Within ML-DFT-r2SCAN, the (Al_Tl + Tl_Al) defect complex in Sr₃TlAlO₆ [#5] (charge: 0) is found to have an energy to exchange two nearby atoms of 0.8 eV.